Estimated by a model fitted to DFT

Crystal  Space group  Case  Method  Remark  Result
2H-WS₂  -  complex formed by a Be-for-W substitution and a Re-for-W substitution (Be(W)–Re(W))  surrogate HSE06 hybrid DFT  shallow levels aren't counted  transition level above valence band (0/-1) 0.16 eV
sinoite (Si₂N₂O)  -  complex formed by a C-for-O substitution and a Ge-for-Si substitution (C(O)–Ge(Si))  estimated HSE06 hybrid DFT  shallow levels aren't counted  transition level above valence band (-2/-4) 6.55 eV
β-Si₃N₄  -  complex formed by a C-for-Si substitution and a Te-for-N substitution (C(Si)–Te(N))  surrogate HSE06 hybrid DFT  shallow levels aren't counted  transition level above valence band (-1/-3) 4.81 eV
monoclinic ZrO2  P21/c  Nb on Zr's site next to interstitial Li  ML-predicted HSE06 hybrid DFT  shallow levels aren't counted  transition level above valence band (+2/+1) 3.57 eV
corundum (Al₂O₃)  -  complex formed by the Cr interstitial and the H interstitial (Crᵢ–Hᵢ)  ML-HSE06 hybrid DFT  shallow levels aren't counted  transition level above valence band (+2/+1) 3.94 eV
rhombohedral LaAlO₃  -  complex formed by a Li-for-La substitution and a W-for-Al substitution (Li(La)–W(Al))  ML-estimated HSE06 hybrid DFT  shallow levels aren't counted  transition level above valence band (+2/+1) 0.21 eV
zinc-blende InP  F-43m  Si on P's site next to interstitial N  ML-estimated HSE06 hybrid DFT  shallow levels aren't counted  transition level above valence band (0/-1) 1.12 eV
alpha-quartz SiO₂  -  complex formed by the Cr interstitial and the Cu interstitial (Crᵢ–Cuᵢ)  ML-predicted HSE06 hybrid DFT  shallow levels aren't counted  transition level above valence band (+3/+2) 1.59 eV